At the ML-r2SCAN+rVV10 with HSE06 band edges level, KBr(001) (rock salt type) with a Ni(001) overlayer shows a barrier height ΦBn of 1.9 eV.
According to ML-r2SCAN+rVV10 with HSE06 band edges, La2SiO5(−101) (X1 oxyorthosilicate type) with a V(110) overlayer has a barrier height ΦBn of 1.9 eV.